Estimates, from a fitted model

For each compound: ML-estimated fundamental gap [electronvolts]; ML-estimated modulus of rigidity [GPa]
LuTaO2Cs 1.47, 43.1
MgAg0.06Cu1.94SiS4 3.25, 28.4
P4/mnc Cs2SeBr6 2.20, 7.1
I4/mmm Sr3Ti1.94Hf0.06O7 3.32, 84
Sr3Cr0.94V0.06N3H0.22 0.73, 34.4
BiSCl0.27I0.73 1.61, 13.2
B5.8Al0.2As 3.23, 162
Tl0.1Na0.9BiS2 1.02, 21.2
SrTa2Ag2Ge3O13 3.35, 39.0
Y0.53Yb0.47PO4 4.50, 65
R3m As4Pb8.8Sr0.2S15 1.64, 12.9
Cu0.4O0.6N3 3.03, 7.1
Ag0.55Al0.39Ge0.61S2 2.85, 19.8
EuS0.2O0.8Br 2.01, 24.3
EuV2InO8 2.99, 43.6
Cs2Sb2PdSe6 1.19, 8.8